# Predictions of a model fitted to DFT for real and hypothetical materials (not calculations)

Within ML-HSE06 with spin–orbit coupling, the In₀.₂₅Ga₀.₇₅As₀.₁₈₇₅Sb₀.₈₁₂₅/Zn₀.₆₈₇₅Mg₀.₃₁₂₅Te heterojunction, coherently strained to (001)-oriented In₀.₂₅Ga₀.₇₅As is found to have a predicted bandgap of the second layer of 1.6 eV.